Estimates for ideal, clean interfaces

Crystal; Theory; Remark; Work of separation [J/m²]
Cc Cu2SiSe3(010) on P21/c Ca3WO6(010); ML-estimated r2SCAN+rVV10; -; 1.5
Ce(111) on CdF2(111) (fluorite structure); ML-estimated r2SCAN+rVV10; this method failed a lab check: a work of adhesion's change between two substrates; 2.8
Fm-3m Al(110) on P4mm BaTiO3(100); ML-estimated r2SCAN+rVV10; this method failed a lab check: work of separation; 1.5
Pd3P2S8(0001) [P-3m1] on a BaTe(100) [Fm-3m] substrate; ML-estimated r2SCAN+rVV10; -; 0.1
AlSb(110) [F-43m] on a NaBr(100) [Fm-3m] substrate; ML-estimated r2SCAN+rVV10; -; 0.3
Cu2CdSnS4(001) [I-42m] on an InGaN2(010) [Pmc21] [wurtzite (10-10)] substrate; ML-estimated r2SCAN+rVV10; -; 1.1
Fe(110) [Im-3m] on a Ni3C(01-12) [R-3c] substrate; ML-estimated r2SCAN+rVV10; -; 4.3
Pm-3m LaSn3(100) on P63/mmc CuS(0001); ML-estimated r2SCAN+rVV10; -; 2.1